Machine-learning estimates, not calculations

Within estimated r2SCAN+rVV10, Ir3Si (101) (I4/mcm) deposited on ZnO (10-10) (P63mc) (remark: this method failed a lab check: work of separation) is found to have a work of separation of 1.97 J/m².
Within estimated r2SCAN+rVV10, Li2S (111) (Fm-3m) deposited on SnSe (100) (Pnma) is found to have a work of separation of 0.35 J/m².
ZrC (100) (Fm-3m) deposited on BaZrN2 (001) (P4/nmm) was studied in estimated r2SCAN+rVV10 (remark: this method failed a lab check: work of separation), where its work of separation equals 0.79 J/m².
the La (111)/ScB2 (10−11) interface was studied in estimated r2SCAN+rVV10 (remark: this method has passed no lab check, and failed one on pairs that react), where its work of separation equals 2.37 J/m².
Fm-3m NaH(100) on P-31m Li2ZrF6(10-10) was studied in estimated r2SCAN+rVV10, where its work of separation equals 0.42 J/m².
AlTi4N3 (0001) (P63/mmc) deposited on Ti3Al (20-21) (P63/mmc) was studied in estimated r2SCAN+rVV10, where its work of separation equals 4.56 J/m².
Fd-3m LuIr2(110) on C2/c LiTa3O8(110) was studied in estimated r2SCAN+rVV10 (remark: this method failed a lab check: work of separation), where its work of separation equals 2.22 J/m².
Within estimated r2SCAN+rVV10, Ba2SnO4 (001) (I4/mmm) deposited on Ba2ZnO3 (001) (C2/c) is found to have a work of separation of 0.62 J/m².
La2TiO5 (100) (Pnma) deposited on BiOCl (001) (P4/nmm) was studied in estimated r2SCAN+rVV10, where its work of separation equals 0.77 J/m².
Ti5Si3 (10-11) (P63/mcm) deposited on RbSmSe2 (0001) (R-3m) was studied in estimated r2SCAN+rVV10 (remark: this method failed a lab check: work of separation), where its work of separation equals 0.46 J/m².
Within estimated r2SCAN+rVV10, Im-3m Ta(110) on I-42d CuInSe2(110) (remark: this method failed a lab check: work of separation) is found to have a work of separation of 2.69 J/m².
Co (111) (Fm-3m) deposited on LaNi2 (111) (Fd-3m) was studied in estimated r2SCAN+rVV10, where its work of separation equals 2.96 J/m².
Fe3Si (111) (Fm-3m) deposited on SrZnF4 (112) (I41/a) was studied in estimated r2SCAN+rVV10 (remark: this method failed a lab check: work of separation), where its work of separation equals 1.67 J/m².
In4Se3 (010) (Pnnm) deposited on GaAs (100) (F-43m) was studied in estimated r2SCAN+rVV10, where its work of separation equals 0.5 J/m².
Within estimated r2SCAN+rVV10, ZrTe (10-10) (P-6m2) deposited on RbCaF3 (110) (Pm-3m) (remark: this method failed a lab check: work of separation) is found to have a work of separation of 0.41 J/m².
Pm-3n V3Sb(111) on P6/mmm YGa2(0001) was studied in estimated r2SCAN+rVV10, where its work of separation equals 3.75 J/m².